compound & space group & method & remark & maximum zone-center phonon frequency (no LO-TO splitting) [cm⁻¹] \\
\hline
NiAl6TiO12 & R3 & ML-r²SCAN & without LO-TO splitting & 787 \\
InYSr$_3$O$_6$ & R$\bar{3}$c & ML-r2SCAN+U & without LO-TO splitting & 576 \\
FrHIF$_7$ & P$\bar{1}$ & ML-r²SCAN & without LO-TO splitting & 2791 \\
Lu2Mg3O6 & P-1 & ML-r²SCAN & without LO-TO splitting & 657 \\
CuBiS$_2$ & Pm & ML-r2SCAN+rVV10 & without LO-TO splitting & 308 \\
AgK$_3$S$_2$ & Ibam & ML-r²SCAN & without LO-TO splitting & 276 \\
ordered Mg$_{0.5}$Zn$_{0.5}$SiP$_2$ & Pc & ML-HSEsol & without LO-TO splitting & 502 \\
TcCuO$_4$ & Pna2$_1$ & ML-r2SCAN+U & without LO-TO splitting & 918 \\
ordered Ga$_{0.6}$In$_{0.4}$As & C2 & ML-HSEsol & without LO-TO splitting & 263 \\
TiGeO$_3$ & P6$_3$/m & ML-PBEsol+U & without LO-TO splitting & 799 \\
YSiTaO6 & P312 & ML-r²SCAN & without LO-TO splitting & 815 \\
TiSrOF$_4$ & Pbcn & ML-HSE & without LO-TO splitting & 858 \\
InNiCa$_2$Se$_5$ & P2/m & ML-r²SCAN & without LO-TO splitting & 263 \\
Al$_7$FeO$_{12}$ & R$\bar{3}$ & ML-r²SCAN & without LO-TO splitting & 798 \\
HgCa$_3$Si$_4$O$_{12}$ & P2$_1$/m & ML-r2SCANh & without LO-TO splitting & 1127 \\
GaCo$_2$Hf$_2$Sb & I$\bar{4}$2d & ML-r²SCAN & without LO-TO splitting & 265 \\
SnBiNaS$_4$ & P4/nnc & ML-r²SCAN & without LO-TO splitting & 352 \\
CaBOF$_3$ & P2$_1$/c & ML-r²SCAN & without LO-TO splitting & 1217 \\
KGaSe2 & I-42d & ML-r2SCANh & without LO-TO splitting & 267 \\
TiCdAg$_2$S$_4$ & Pc & ML-r2SCAN+rVV10 & without LO-TO splitting & 411 \\
Cd2SeS & R-3m & ML-r²SCAN & without LO-TO splitting & 210 \\
PtCaSi & Pnma & ML-r²SCAN & without LO-TO splitting & 341 \\
Sn$_2$MgLi$_4$Sr$_2$Sb$_2$N$_8$ & P$\bar{1}$ & ML-r2SCANh & without LO-TO splitting & 755 \\
ordered In$_{1.5}$Ga$_{0.5}$O$_3$ & Ia$\bar{3}$ & ML-r²SCAN & without LO-TO splitting & 632 \\
MgWC$_2$F$_6$ & R$\bar{3}$ & ML-r2SCAN+U & without LO-TO splitting & 1364 \\
VKBr$_3$ & P6$_3$/mmc & ML-r2SCAN+U+rVV10 & without LO-TO splitting & 262 \\
mullite-type Al$_5$O$_9$B & - & ML-r²SCAN & without LO-TO splitting & 1402 \\
ThPu2F12 & C2/m & ML-r²SCAN & without LO-TO splitting & 576 \\
Sb$_2$AsAu$_3$F$_{18}$ & P6$_3$mc & ML-r²SCAN & without LO-TO splitting & 767 \\
BiCr$_2$O$_6$ & P4$_2$/mnm & ML-r2SCAN+U & without LO-TO splitting & 698 \\
CoLiCs$_2$Cl$_6$ & Immm & ML-r2SCAN+U+rVV10 & without LO-TO splitting & 322 \\
CoZnMg$_{14}$O$_{16}$ & P4/mmm & ML-r2SCAN+U & without LO-TO splitting & 623 \\